Calculated results with some random noise added

Calculations on La on Zr's site next to Ta on Zr's site in monoclinic ZrO2 in P21/c with approximate HSE06 (remark: the host may rearrange around La_Zr–Ta_Zr(+2)) yield a transition level above valence band (+2/+1) of 0.19 eV.
Calculations on the Al-vacancy pair ($\mathrm{Al_{Zn}}$–$\mathrm{V_{Zn}}$) in Se1 Zn1 with approximate HSE06 (remark: the host may rearrange around Al_Zn–v_Zn(+1)) yield a binding energy (positive if they attract) (Al_Zn(+1) + v_Zn(0) → Al_Zn–v_Zn(+1)) of 0.31 eV.
With approximate r2SCAN, we obtain for diffusion of interstitial Cl in Ga1 Sb1 (-1 charge state) a migration barrier (in all three dimensions) of 1.26 eV.
With approximate HSE06, we obtain for the Hf-Mg pair ($\mathrm{Hf_{Al}}$–$\mathrm{Mg_{Al}}$) in alpha-Al$_2$O$_3$ in R$\bar{3}$c (remark: some electrons of Hf_Al(-2) may be the host's own) a binding energy (positive if they attract) (Fermi level at the conduction band's bottom) of -0.08 eV.
Calculations on the B-Si pair ($\mathrm{B_{Ge}}$–$\mathrm{Si_{Ge}}$) in Ge with approximate HSE06 yield a binding energy (positive if they attract) (B_Ge(-1) + Si_Ge(0) → B_Ge–Si_Ge(-1)) of -0.01 eV.
Calculations on the Si-Sn pair ($\mathrm{Si_{Zn}}$–$\mathrm{Sn_{Zn}}$) in O1 Zn1 with approximate HSE06 yield a binding energy (positive if they attract) (Si_Zn(+2) + Sn_Zn(+1) + e⁻ → Si_Zn–Sn_Zn(+2)) of 0.12 eV.
Calculations on the C-La pair ($\mathrm{C_{O}}$–$\mathrm{La_{Hf}}$) in monoclinic Hf1 O4 Zr1 in Pc (an ordered alloy) with approximate HSE06 yield a binding energy (positive if they attract) (between neutral defects) of 3.36 eV.
With approximate HSE06, we obtain for the Au-Sn pair ($\mathrm{Au_{Si}}$–$\mathrm{Sn_{Si}}$) in Si a transition level above valence band (+1/0) of 0.17 eV.
With approximate r2SCAN, we obtain for diffusion of interstitial Fe in Cd1 Te1 (+1 charge state, unpaired electrons: 3) (remark: The search reached its limit of time before it had tried every likely hop, so a lower path is likelier than usual) a migration barrier (in all three dimensions) of 0.27 eV.
Calculations on P on C's site next to Ti on Si's site in 4H-SiC in P63mc with approximate HSE06 yield a binding energy (positive if they attract) (P_C(+1) + Ti_Si(0) → P_C–Ti_Si(+1)) of 0.48 eV.
With approximate HSE06, we obtain for the Y-N pair ($\mathrm{Y_{Al}}$–$\mathrm{N_{i}}$) in Al1 N1 a binding energy (positive if they attract) (Y_Al(0) + N_i(-1) → Y_Al–N_i(-1)) of 0.71 eV.
Calculations on the N-Sr pair ($\mathrm{N_{O}}$–$\mathrm{Sr_{La}}$) in rhombohedral LaAlO$_3$ with approximate HSE06 (remark: the host may rearrange around N_O–Sr_La(+1); the host may rearrange around N_O(+2)) yield a binding energy (positive if they attract) (N_O(+2) + Sr_La(-1) → N_O–Sr_La(+1)) of 0.51 eV.
With approximate HSE06, we obtain for the Mg-S pair ($\mathrm{Mg_{Ga}}$–$\mathrm{S_{As}}$) in As1 Ga1 a binding energy (positive if they attract) (Mg_Ga(-1) + S_As(+1) → Mg_Ga–S_As(0)) of 1.07 eV.
With approximate HSE06, we obtain for the Be-Be pair ($\mathrm{Be_{In}}$–$\mathrm{Be_{In}}$) in In1 P1 (remark: the host may rearrange around Be_In–Be_In(0)) a binding energy (positive if they attract) (Fermi level at the valence band's top) of 0.62 eV.
Calculations on the B-vacancy pair ($\mathrm{B_{Mg}}$–$\mathrm{V_{O}}$) in Mg1 O1 with approximate HSE06 (remark: B_Mg–v_O can rearrange into a lower defect) yield a transition level above valence band (+3/+2) of 2.37 eV.
Calculations on In migration by the vacancy mechanism in Y2O3 in Ia-3 (bixbyite, on Y's site, paired with a vacancy of Y, charge -3) with approximate r2SCAN yield a migration barrier (in all three dimensions) of 2.4 eV.
Calculations on Zr on La's site next to interstitial O in hexagonal La2O3 in P-3m1 with approximate HSE06 (remark: the host may rearrange around Zr_La–O_i(-3)) yield a binding energy (positive if they attract) (Zr_La(-1) + O_i(-2) → Zr_La–O_i(-3)) of 0.42 eV.
With approximate HSE06, we obtain for the Al-S pair ($\mathrm{Al_{C}}$–$\mathrm{S_{C}}$) in diamond (C) a binding energy (positive if they attract) (Al_C(-1) + S_C(+1) → Al_C–S_C(0)) of 0.91 eV.
With approximate HSE06, we obtain for the As-vacancy pair ($\mathrm{As_{Si}}$–$\mathrm{V_{Si}}$) in zincblende SiGe (an ordered alloy) (remark: As_Si–v_Si(-2) can rearrange into a lower defect) a binding energy (positive if they attract) (As_Si(+1) + v_Si(-3) → As_Si–v_Si(-2)) of 0.39 eV.
With approximate HSE06, we obtain for the As-Sc pair ($\mathrm{As_{N}}$–$\mathrm{Sc_{Ga}}$) in Ga1 N1 a binding energy (positive if they attract) (As_N(+1) + Sc_Ga(0) + h⁺ → As_N–Sc_Ga(+2)) of 0.17 eV.
Calculations on Ca on Hf's site next to Ta on Hf's site in monoclinic HfO2 in P21/c with approximate HSE06 (remark: the host may rearrange around Ca_Hf–Ta_Hf(+1); the host may rearrange around Ca_Hf(0)) yield a binding energy (positive if they attract) (Ca_Hf(0) + Ta_Hf(+1) → Ca_Hf–Ta_Hf(+1)) of 0.36 eV.
Calculations on diffusion of interstitial Al in tetragonal O1 Sn1 in P4/nmm (tetragonal, +3 charge state) with approximate r2SCAN (remark: The lowest form's or the saddle's largest moves, in the smaller cell and then in HSE06, add up to over 0.8 Å, so HSE06's value is less sure) yield a migration barrier (within the (0 0 1) plane) of 2.35 eV.
Calculations on the N-vacancy pair ($\mathrm{N_{S}}$–$\mathrm{V_{Mo}}$) in 2H-MoS$_2$ with approximate HSE06 (remark: N_S–v_Mo can rearrange into a lower defect) yield a binding energy (positive if they attract) (between neutral defects) of 0.59 eV.
With approximate HSE06, we obtain for the Mg-Mg pair ($\mathrm{Mg_{Sc}}$–$\mathrm{Mg_{Sc}}$) in cubic Sc$_2$O$_3$ in Ia$\bar{3}$ (remark: the host may rearrange around Mg_Sc–Mg_Sc(+2); the host may rearrange around Mg_Sc(+1)) a binding energy (positive if they attract) (Mg_Sc(+1) + Mg_Sc(+1) → Mg_Sc–Mg_Sc(+2)) of 1.25 eV.